Within ML-r2SCAN, Zr5Co4Sb4As8Se6 (P1) is found to have a longitudinal elastic wave velocity (vl) of 4.99 km/s.
Within ML-HSE06, the (001) surface of Ge2Cr2O7 (C2/m) (from the bulk band edges) is found to have a conduction band minimum below the vacuum level of 4.16 eV.
Within ML-r2SCAN, Zn5Ag4Ti (P4/mmm) is found to have a maximum plasma energy ħω_p of 6.76 eV.
Sr2CaSiSn (P4/mmm) was studied in ML-r2SCAN+rVV10, where its elastic modulus equals 64 GPa.
AlAgO2 (Fd-3m) (at 300 K) was studied in ML-r2SCAN, where its median phonon lifetime (heat-carrying modes) equals 3.94 ps.
Ta6AcSe8 (R-3) was studied in ML-r2SCAN, where its single-crystal elastic constant C12 equals 56 GPa.
Sc2Mg3O6 (Pmc2_1) was studied in ML-r2SCAN shifted to the HSE06 gap, where its photon energy hν at the 1 per micron onset of direct absorption equals 6.09 eV.
Cl on O's site in Ca2GeO4 (P21/c) (in the growth that favours it most) was studied in ML-r2SCAN with HSE06 band edges (remark: further charges may be stable), where its charge-state +1 formation energy (EF at the VB maximum) equals -1.32 eV.
Within ML-r2SCAN with spin–orbit coupling, Ag2PbS2Se (Cmc21) is found to have a linear-in-k valence-band spin-splitting parameter of 0.3706 eV Å.
SrTi5Al2 (Immm) was studied in ML-r2SCAN, where its ε2 at 2 eV excluding the intraband (Drude) term equals 21.0.
CrFeMn2O6 (P1) was studied in ML-r2SCAN+U and HSE06, where its frequency of the strongest IR mode equals 467 cm-1.
Al2ScSi2 (P4/nmm) was studied in ML-r2SCAN, where its E_coh with spin-orbit coupling equals 4.31 eV atom⁻¹.
Within ML-r2SCAN, AgBeCa2N (P4/nmm) is found to have a Fermi velocity vF (rms) of 5.30 ×10⁵ m/s.
Within ML-r2SCAN+rVV10, GeC4N10H10Br2 (P-1) is found to have a single-crystal elastic constant C66 of 9.7 GPa.
Within ML-r2SCAN, Ca2Ir5Ge4 (Fmmm) is found to have an elastic modulus of 173 GPa.
Sc2MnSe4 (R-3m) was studied in ML-r2SCAN+rVV10, where its maximum atomic magnetic moment μ_max equals 4.4 Bohr magnetons.
Within ML-HSE06, Ag2NdLaBaTe3S2 (Fdd2) is found to have an electronic part of the polarisability (αel) of 44.7 Å³ per formula unit.
Mg2ScGe2Ru9C (P4/mmm) was studied in ML-r2SCAN, where its Debye temperature equals 464 K.
CdZn4Se5 (P3m1) (at 300 K) was studied in ML-r2SCAN+rVV10, where its thermal diffusivity of the lattice equals 3.81 mm²/s.
Within ML-r2SCAN, PtIrSi2 (Pmc2_1) is found to have an elastic anisotropy index Aᵁ of 0.33.
LaSrAs2 (P-62m) was studied in ML-r2SCAN+rVV10, where its me* in the ab plane equals 1.27 m₀.
Within ML-r2SCAN shifted to the HSE06 gap, Ta2CaNaO6F (Imma) is found to have a zero-frequency electronic refractive index of 1.89.
Within ML-r2SCAN+U and HSE06, Sr3InSbO7 (I4mm) is found to have a maximum longitudinal piezoelectric voltage coefficient of 63 mV m/N.
CsV2SbO8 (P-3) was studied in ML-r2SCAN, where its DOS effective mass m*_DOS (holes) equals 11.4 m₀.